Rough figures, taken from calculations and perturbed at random.

For zinc substituted for germanium or silicon at the interface of Si$_{0.5}$Ge$_{0.5}$ grown on Si(001) (0.84 × 10¹⁴ atoms per square centimeter) (remark: the alloy is an ordered stand-in), we find the approximate r²SCAN segregation energy (from the interior of Si) to be about -0.47 eV.
Approximate r²SCAN puts the segregation energy (from the interior of GaN) for the In$_{0.25}$Ga$_{0.75}$N/GaN(0001) heterojunction with an interfacial Bi_N defect (0.95 × 10¹⁴ atoms per square centimeter) at -0.9 eV.
Checked the approximate HSE segregation energy (from the interior of In0.25Ga0.75As) for the In$_{0.25}$Ga$_{0.75}$As/GaAs(001) heterojunction with an interfacial N_As defect (1.56 × 10¹⁴ atoms per square centimeter) and got about -0.07 eV.
Going by approximate HSE, the segregation energy (from the interior of Ge) for a substitutional N impurity (Ge or Si site) at the Ge-on-Si(110) interface (1.59 × 10¹⁴ atoms per square centimeter) (remark: another sort of site lies lower) should be about -0.59 eV.
If you need the segregation energy (from the interior of GaAs) for Sc in place of Al or Ga at the interface of AlAs on GaAs(001) (0.78×10¹⁴ per cm²), approximate r²SCAN gives about -0.1 eV.
Question: For In in place of Ge or Si at the interface of Si0.5Ge0.5 on Si(110) (0.6×10¹⁴ per cm²) (remark: the alloy is an ordered stand-in), what is the segregation energy (from the interior of Si) in approximate r²SCAN? Answer: -0.16 eV.
For O in place of As at the interface of Al0.5Ga0.5As on GaAs(001) (1.56×10¹⁴ per cm²), we find the approximate HSE segregation energy (from the interior of Al0.5Ga0.5As) to be about 0.0 eV.
The segregation energy (from the interior of Ge) that approximate HSE assigns to Cu as an interstitial at the interface of GaAs on Ge(001) (1.55×10¹⁴ per cm²) (remark: another sort of site lies lower) is -0.12 eV.
If approximate r²SCAN is used for substitutional C on Ge or Si sites at the Ge/Si$_{0.25}$Ge$_{0.75}$(001) interface (1.59 × 10¹⁴ atoms per square centimeter) (remark: the alloy is an ordered stand-in), the resulting segregation energy (from the interior of Ge) is about -0.2 eV.
Within approximate HSE, the segregation energy (from the interior of GaAs) for the Zn-on-Al or Zn-on-Ga substitutional defect at the interface of Al$_{0.25}$Ga$_{0.75}$As on (001) GaAs (1.56 × 10¹⁴ atoms per square centimeter) comes to 0.01 eV.
Evaluating the segregation energy (from the interior of Si) for Cl as an interstitial at the interface of Si on Si0.75Ge0.25(001) (1.66×10¹⁴ per cm²) (remark: the alloy is an ordered stand-in) with approximate HSE gives about 0.01 eV.
With the approximate r²SCAN functional, the segregation energy (from the interior of Si0.5Ge0.5) for Mg in place of Ge or Si at the interface of Si0.5Ge0.5 on Si(110) (1.19×10¹⁴ per cm²) (remark: another sort of site lies lower; the alloy is an ordered stand-in) works out to about 0.0 eV.
Note that the approximate r²SCAN segregation energy (from the interior of Si) for tin substituted for germanium or silicon at the interface of Si$_{0.5}$Ge$_{0.5}$ grown on Si(001) (1.69 × 10¹⁴ atoms per square centimeter) (remark: the alloy is an ordered stand-in) is about 0.00 eV.
The approximate HSE prediction for the segregation energy (from the interior of GaAs) of the Mn-on-Ga or Mn-on-In substitutional defect at the interface of In$_{0.25}$Ga$_{0.75}$As on (001) GaAs (1.56 × 10¹⁴ atoms per square centimeter) is -0.20 eV.
At the approximate r²SCAN level, the segregation energy (from the interior of In0.5Al0.5P) for Si in place of Al, Ga or In at the interface of In0.5Al0.5P on In0.5Ga0.5P(001) (0.78×10¹⁴ per cm²) is -0.1 eV.
If you need the segregation energy (from the interior of GaAs) for the C-on-As or C-on-P substitutional defect at the interface of In$_{0.5}$Ga$_{0.5}$P on (001) GaAs (1.56 × 10¹⁴ atoms per square centimeter), approximate HSE gives about 0.01 eV.
Next is substitutional Al on Ge or Si sites at the Ge/Si$_{0.25}$Ge$_{0.75}$(001) interface (0.79 × 10¹⁴ atoms per square centimeter) (remark: the alloy is an ordered stand-in), where approximate r²SCAN puts the segregation energy (from the interior of Ge) at 0.05 eV.
